Rough figures, taken from calculations and perturbed at random

At the approximate HSE06 level, a complex of an O_C substitution and a C vacancy in 4H-SiC (P63mc) shows an association energy for O_C(0) + v_C(0) → O_C–v_C(0) of 2.83 eV. According to approximate HSE06, interstitial Ni adjacent to S on the Si sublattice in Si-I has a charge-neutral pair binding energy of 0.78 eV. At the approximate HSE06 level, the C vacancy and one As atom in place of a host C atom on neighbouring sites in C (Fd-3m) shows a binding energy evaluated at the conduction band's bottom of 10.69 eV. At the approximate HSE06 level, the N_O substitutional defect adjacent to C occupying one O site in polar orthorhombic HfO2 shows a binding energy (positive if they attract) (C_O(+1) + N_O(-1) → C_O–N_O(0)) of 1.58 eV. At the approximate HSE06 level, Zr substituting for Al adjacent to Ca occupying one Al site in α-Al2O3 shows a binding energy (positive if they attract) (Ca_Al(+1) + Zr_Al(+1) → Ca_Al–Zr_Al(+2)) of 0.22 eV. According to approximate HSE06, S on P's site next to interstitial H in ZB InP has a defect-pair binding energy for S_P(+1) + H_i(-1) → S_P–H_i(0) of 0.13 eV.